Approximate values: calculated results with some random noise added.

Checked the approximate r²SCAN+rVV10 with HSE06 band edges p-SBH for R-3m PdCoO2(01-12) on Cmce KO(110) (remark: this method failed a lab check: a barrier's change between two metals on one substrate) and got 1.72 eV.
Applied to ScSi on Si(001), with segregated Pd (remark: this method failed its lab check), approximate r²SCAN with HSE06 band edges gives the p-SBH as about 0.43 eV.
With approximate r²SCAN with HSE06 band edges, the p-SBH for ScZn12 on top of Si(001) (remark: this method failed its lab check) is about 0.54 eV.
In the approximate r²SCAN+rVV10 with HSE06 band edges description of ML WSi2N4 in contact with Tl(0001) (remark: this method failed a lab check: a barrier's change between two contacts, against spectra), the p-SBH is 2.5 eV.
Based on approximate r²SCAN with HSE06 band edges, the p-SBH for Fe on In2AsP(110) (remark: this method failed a lab check: a barrier's change between two contacts on one III–V crystal; this method failed a lab check: a barrier's change between two nitrides or other such compounds on Si or Ge) is estimated at about 0.95 eV.
